Machine-learning estimates, not calculations

crystal  method  remark  work of separation [J/m²]
cubic HfW2 (100) deposited on tetragonal In (001)  ML-estimated r2SCAN+rVV10  -  3.53
Ni (001) coating on WSi-terminated W5Si3 (110)  ML-estimated r2SCAN+rVV10  this method has passed no lab check, and failed one on pairs that react  4.97
Al (111) coating on Li2CO3 (001)  ML-estimated r2SCAN+rVV10  this method failed a lab check: a work of adhesion's change between two substrates  0.34
cubic NbRh3 (110) deposited on cubic LaAlO3 (110)  ML-estimated r2SCAN+rVV10  this method failed a lab check: work of separation  2.41
cubic TiRe (111) deposited on cubic ZnS (111)A  ML-estimated r2SCAN+rVV10  this method failed a lab check: work of separation  2.69
Pnma BiF3(010) on P63/mmc BN(0001)  ML-estimated r2SCAN+rVV10  -  0.28
tetragonal TiSb2 (112) deposited on hexagonal Ti (0001)  ML-estimated r2SCAN+rVV10  -  3.06
W (100) (Im-3m) deposited on cubic RbI (100)  ML-estimated r2SCAN+rVV10  this method failed a lab check: work of separation  0.75
tetragonal Ba2Nb5O9 (001) deposited on tetragonal AlInAs2 (001) [zincblende (100)]  ML-estimated r2SCAN+rVV10  this method failed a lab check: work of separation  1.19
P63/mmc K3As(10-10) on R-3 CaSnF6(01-12)  ML-estimated r2SCAN+rVV10  -  0.88
Pb (001) coating on TiSi (210)  ML-estimated r2SCAN+rVV10  this method has passed no lab check, and failed one on pairs that react  1.13
I4/mmm In(001) on Fm-3m NbC(100)  ML-estimated r2SCAN+rVV10  -  1.21
Fm-3m Pt(111) on P-6m2 WN(0001)  ML-estimated r2SCAN+rVV10  -  6.97
hexagonal La (0001) deposited on tetragonal AgAlS2 (101)  ML-estimated r2SCAN+rVV10  this method failed a lab check: work of separation  2
cubic Cr (100) deposited on cubic AlSb (110)  ML-estimated r2SCAN+rVV10  this method failed a lab check: work of separation  1.94
hexagonal YGa2 (10-11) deposited on monoclinic Y2Si2O7 (110)  ML-estimated r2SCAN+rVV10  this method failed a lab check: work of separation  1.32